Approximate values from a learned model.

With ML-r2SCAN+rVV10 with HSE06 band edges, we obtain for monolayer GaS on ZrC(100) (remark: this method failed a lab check) a Schottky barrier to the conduction band of 0.35 eV.

Calculations on an Al(111) contact to monolayer TiS3 with ML-r2SCAN+rVV10 with HSE06 band edges (remark: this method failed a lab check) yield a Schottky barrier to the conduction band of 0.16 eV.

Calculations on a Ca2N contact to monolayer MoSSe (S side down) with ML-r2SCAN+rVV10 with HSE06 band edges (remark: this method failed a lab check) yield a Schottky barrier to the conduction band of 0.42 eV.

With ML-r2SCAN+rVV10 with HSE06 band edges, we obtain for a Re(10-10) contact to monolayer ZrNCl (remark: this method failed a lab check) a Schottky barrier to the conduction band of 0.10 eV.

With ML-r2SCAN+rVV10 with HSE06 band edges, we obtain for a Cu3Au(111) contact to monolayer SnO (remark: this method failed a lab check) a Schottky barrier to the conduction band of 1.48 eV.

Calculations on a TiN(100) contact to monolayer α-In2Se3 (tetrahedral In down) with ML-r2SCAN+rVV10 with HSE06 band edges (remark: this method failed a lab check) yield a Schottky barrier to the conduction band of -0.11 eV.

With ML-r2SCAN+rVV10 with HSE06 band edges, we obtain for a PdTe2 contact to monolayer PdSe2 (remark: this method failed a lab check) a Schottky barrier to the conduction band of 1.00 eV.

Calculations on a VTe2 contact to monolayer MoTe2 with ML-r2SCAN+rVV10 with HSE06 band edges (remark: this method failed a lab check) yield a Schottky barrier to the conduction band of 1.02 eV.

With ML-r2SCAN+rVV10 with HSE06 band edges, we obtain for monolayer HfSe2 on WSi2(110) (remark: this method failed a lab check) a Schottky barrier to the conduction band of 0.24 eV.

With ML-r2SCAN+rVV10 with HSE06 band edges, we obtain for a CuZn(110) contact to monolayer GaS (remark: this method failed a lab check) a Schottky barrier to the conduction band of 0.87 eV.

Calculations on a Sb(01-12) contact to monolayer GeS with ML-r2SCAN+rVV10 with HSE06 band edges (remark: this method failed a lab check) yield a Schottky barrier to the conduction band of 1.14 eV.

Calculations on a Cu3Au(111) contact to monolayer ZrS3 with ML-r2SCAN+rVV10 with HSE06 band edges (remark: this method failed a lab check) yield a Schottky barrier to the conduction band of 0.12 eV.

With ML-r2SCAN+rVV10 with HSE06 band edges, we obtain for a Ta(110) contact to monolayer SnSe (remark: this method failed a lab check) a Schottky barrier to the conduction band of 0.81 eV.

Calculations on a Tl(0001) contact to monolayer ZrS2 with ML-r2SCAN+rVV10 with HSE06 band edges (remark: this method failed a lab check) yield a Schottky barrier to the conduction band of 0.28 eV.

With ML-r2SCAN+rVV10 with HSE06 band edges, we obtain for monolayer HfS2 on Rh(100) (remark: this method failed a lab check) a Schottky barrier to the conduction band of 0.60 eV.

With ML-r2SCAN+rVV10 with HSE06 band edges, we obtain for a TiSe2 contact to monolayer MoS2 (remark: this method failed a lab check) a Schottky barrier to the conduction band of 1.24 eV.